Machine-learning estimates, not calculations

[ML-HSE06] bulk 2H-MoS2, P_Mo-Se_S complex: binding energy for E_F pinned at the conduction band's bottom = 0.07 eV
[ML-estimated HSE06] 4H-SiC, Ga_C substitutional defect and the P-on-C substitution side by side: defect-pair binding energy for Ga_C(-1) + P_C(+1) → Ga_C–P_C(0) = 0.33 eV
[ML-estimated HSE06] cubic Y2O3, Al occupying one Y site as a nearest neighbour of the Se_O substitutional defect: binding energy associated with Al_Y(+2) + Se_O(+2) → Al_Y–Se_O(+4) = 1.96 eV
[ML-estimated HSE06] monoclinic ZrO2, Sc-on-Zr substitution and interstitial N on neighbouring sites: binding energy (positive if they attract) (Fermi level at the conduction band's bottom) = -0.29 eV
[ML-estimated HSE06] wurtzite GaN, complex of B on the Ga site and a Fe_i interstitial: neutral binding energy = 0.79 eV
[ML-predicted HSE06] monoclinic Ga2O3, As on Ga's site next to interstitial O: binding energy with pair and constituents neutral = 1.72 eV
[estimated HSE06] Hf0.5Zr0.5O2 in hafnia's polar orthorhombic form, with Hf and Zr in alternate (001) planes, Ca on Hf's site next to Se on O's site: fixed-charge binding energy (q = +2) = 2.17 eV
[surrogate HSE06] alpha-quartz SiO2 (P3221), complex of a Cu_i interstitial and an extra, interstitial potassium atom (remark: shallow levels aren't counted): +2/0 charge-state transition energy above the VBM = 4.43 eV
[ML-estimated HSE06] bulk 2H-WSe2, 1NN complex of substitutional Nb on the W site with Cd substituting for W: binding energy (Fermi level at mid-gap) = -0.28 eV
[ML-predicted HSE06] zinc-blende InP, Ga_P-H_i complex (remark: shallow levels aren't counted): thermodynamic +1/0 level above the valence band = 0.55 eV
[ML-estimated HSE06] monoclinic HfO2 (P21/c), nearest-neighbour pair of a single Zr atom replacing Hf and the B-on-Hf substitution: neutral binding energy = 0.05 eV
[surrogate HSE06] wurtzite AlN (P63mc), first-neighbour pair formed by an interstitial N atom and a single Be atom replacing Al (remark: shallow levels aren't counted): E(+1/0) − E_VBM = 1.36 eV
[ML-HSE06] zinc-blende BAs, Re substituting B and migrating via a B vacancy carrying total charge -1: migration barrier = 3.76 eV
[ML-predicted HSE06] wurtzite ZnO, Al_Zn-Mn_i complex (remark: shallow levels aren't counted): transition level above valence band (+2/+1) = 1.53 eV
[surrogate r2SCAN] YOF (R-3m), interstitial Ru [+4], rhombohedral: migration barrier = 2.68 eV
[ML-HSE06] CuAu-I ordered InGaAs2 (P-4m2), substitutional Mg on the In site directly beside one F atom in an interstitial position, an ordered alloy (remark: shallow levels aren't counted): 0/-2 thermodynamic level (from VBM) = 0.51 eV
[ML-predicted HSE06] rutile GeO2, 1NN complex of substitutional Cu on the Ge site with a single B atom replacing Ge (remark: shallow levels aren't counted): transition level above valence band (-2/-3) = 1.95 eV
[ML-predicted HSE06] beta-Si3N4 (P63/m), substitutional S on the N sublattice next to a Ta atom occupying a Si site: binding energy (attraction positive) for S_N(+1) + Ta_Si(0) → S_N–Ta_Si(+1) = 0.58 eV
[ML-predicted HSE06] Cu2O (Pn-3m), O monovacancy with one Co atom in an interstitial position as its nearest neighbour: complex binding energy for total charge +1 = 0.42 eV
[ML-HSE06] bulk 2H-WS2, substitutional titanium on the tungsten sublattice paired with interstitial nitrogen: binding energy associated with Ti_W(-1) + N_i(0) → Ti_W–N_i(-1) = 1.31 eV
[estimated HSE06] α-Al2O3, complex of As substituting for O and Fe on the Al site (remark: shallow levels aren't counted): thermodynamic +3/+2 level above the valence band = 1.4 eV
[ML-predicted HSE06] cubic calcium difluoride (CaF₂) (#225), interstitial vanadium neighboring Mg at the Ca position (remark: shallow levels aren't counted): trap level E_t − E_v (+2/+1) = 5.3 eV
[surrogate HSE06] C (Fd-3m), O_C–V_C complex carrying total charge +1, diamond-cubic: migration barrier = 6.46 eV
[ML-HSE06] rock-salt MgO, complex of germanium in place of one magnesium atom and the magnesium vacancy: binding energy (Fermi level at the conduction band's bottom) = -0.55 eV
[ML-estimated HSE06] zinc-blende ZnTe, +2 state of interstitially diffusing Mg: migration energy = 0.75 eV
[ML-predicted HSE06] GaSb, -3 state of Na on the Ga site paired with a Ga vacancy, zinc-blende: hopping barrier for long-range diffusion = 2.03 eV
[estimated HSE06] zinc-blende GaP, O-on-P substitution next to a single Li interstitial: binding energy in the neutral charge state = 1.79 eV
[ML-estimated HSE06] rutile SnO2 (P42/mnm), single Ta atom replacing Sn next to the Na interstitial: association energy for Ta_Sn(+1) + Na_i(+1) → Ta_Sn–Na_i(+2) = -0.28 eV
[estimated HSE06] germanium, substitutional sulfur on the germanium sublattice next to an oxygen atom at an interstitial site: binding energy (positive if they attract) (S_Ge(+2) + O_i(0) → S_Ge–O_i(+2)) = 0.46 eV
[ML-HSE06] bixbyite In2O3, Si_In substitutional defect adjacent to a single Se atom replacing O: binding energy associated with Se_O(0) + Si_In(+1) → Se_O–Si_In(+1) = 0.65 eV
[ML-predicted HSE06] Si2N2O (Cmc21), first-neighbour pair formed by an interstitial Cu atom and substitutional Y on the Si site (remark: shallow levels aren't counted): transition level above valence band (0/-2) = 5.38 eV
[ML-HSE06] cubic BN, O in place of one N atom beside a F_N substitution (remark: shallow levels aren't counted): ε(+1/-1) referenced to the valence band edge = 4.66 eV